LiAsGe2Se4 [P21/c, no. 14] was studied in ML-hybrid DFT (HSE06), where its predicted E_gap equals 1.6 eV.
Within ML-QSGW, CaBiO2F [P4/nmm, no. 129] is found to have a predicted E_gap of 3.6 eV.
Within ML-hybrid DFT (HSE06), MnSnTe2 [Cmce, no. 64] is found to have a predicted E_gap of 0.9 eV.
Within ML-hybrid DFT (HSE06), Ni3Ta7O20 [P2/c] is found to have a predicted E_gap of 0.1 eV.
Within ML-hybrid DFT (HSE06), Cs2BeH4 [Pnma, no. 62] is found to have a predicted E_gap of 5.5 eV.
Within ML-hybrid DFT (HSE06), Rb2Gd2Ti3Ge6Se4O12 [P-1, no. 2] is found to have a predicted E_gap of 1.9 eV.
AlSiCN [Pmn21] was studied in an ML model of an optimally tuned hybrid with spin-orbit coupling, where its predicted E_gap equals 4.5 eV.
SnIr2O3 [C2/m, no. 12] was studied in ML-hybrid DFT (HSE06), where its predicted E_gap equals 0.0 eV.
Within ML-HSE06 with spin-orbit coupling, Ag2Bi4I7F7 [P-1, no. 2] is found to have a predicted E_gap of 2.4 eV.
Within ML-hybrid DFT (HSE06), La4SiTe3 [Pm-3m, no. 221] is found to have a predicted E_gap of 0.0 eV.
Within ML-hybrid DFT (HSE06), Ca5SbN5 [Cm, no. 8] is found to have a predicted E_gap of 1.9 eV.
Within ML-hybrid DFT (HSE06), Na3Al2GaSe6 [I-42d, no. 122] is found to have a predicted E_gap of 3.4 eV.
BaSn3Ir6O25 [Amm2] was studied in ML-hybrid DFT (HSE06), where its predicted E_gap equals 0.4 eV.
Within ML-G0W0 with spin-orbit coupling, TiGaWAuS2 [P1, no. 1] is found to have a predicted E_gap of 0.3 eV.
Ti2USn2S6 [C2/m, no. 12] was studied in ML-hybrid DFT (HSE06), where its predicted E_gap equals 0.1 eV.
Within ML-hybrid DFT (HSE06), Li2Ti2(PO4)3 [P21/c, no. 14] is found to have a predicted E_gap of 1.5 eV.
SiAs2 [P21/c, no. 14] was studied in ML-G0W0 with spin-orbit coupling, where its predicted E_gap equals 1.8 eV.
ordered Ge0.2Sn0.8O2 [P-1, no. 2] was studied in ML-DD-r²SCANH with spin-orbit coupling, where its predicted E_gap equals 4.0 eV.
PtInF6 [C2/m] was studied in ML-GW (G0W0@HSE06), where its predicted E_gap equals 5.0 eV.
Mo16Os3Cu3Te2 [C2/m] was studied in ML-HSE06+D3, where its predicted E_gap equals 0.0 eV.
NaLiSc2Te4 [R3m, no. 160] was studied in ML-hybrid DFT (HSE06), where its predicted E_gap equals 1.2 eV.
Within ML-hybrid DFT (HSE06), SrBeO2 [I-42d] is found to have a predicted E_gap of 5.9 eV.
Ag3As2P2Au3O8 [P-1, no. 2] was studied in ML-hybrid DFT (HSE06), where its predicted E_gap equals 1.6 eV.
Within ML-hybrid DFT (HSE06), AuAlSe2 [R-3m, no. 166] is found to have a predicted E_gap of 1.8 eV.
Rb2(SeH)I [P21/m] was studied in ML-G0W0 with spin-orbit coupling, where its predicted E_gap equals 5.4 eV.
Mg3RuO5 [P-1, no. 2] was studied in ML-hybrid DFT (HSE06), where its predicted E_gap equals 1.7 eV.
Within ML-hybrid DFT (HSE06), Ca2AgVO6 [P21/c, no. 14] is found to have a predicted E_gap of 1.9 eV.
Within ML-hybrid DFT (HSE06), RbLuAs2O7 [P21/c, no. 14] is found to have a predicted E_gap of 5.7 eV.
Ca3Sn3B2C6O20 [P1] was studied in ML-hybrid DFT (HSE06), where its predicted E_gap equals 4.5 eV.
Pt3TiRh6 [R3, no. 146] was studied in ML-hybrid DFT (HSE06), where its predicted E_gap equals 0.0 eV.
Sr7PbTa32O88 [P312, no. 149] was studied in ML-hybrid DFT (HSE06), where its predicted E_gap equals 4.6 eV.
CuGa3O6 [R3, no. 146] was studied in ML-hybrid DFT (HSE06), where its predicted E_gap equals 2.7 eV.